Output of a DFT surrogate for known or invented materials:

When LiPSeS (Pm, No. 6) is calculated with ML-r2SCAN shifted to the HSE06 gap, the static electronic birefringence is 0.87.
When InGa2P3 (Cc) is calculated with ML-r2SCAN+rVV10 shifted to the HSE06 gap, the static electronic birefringence is 0.0087.
When cesium metaniobate (P2$_1$/c, No. 14) is calculated with ML-r2SCAN shifted to the HSE06 gap, the static electronic birefringence is 0.065.
We ran ML-r2SCAN+U shifted to the HSE06 gap on SrWCl$_5$ (C2/c, No. 15) and found that its static electronic birefringence is 0.052.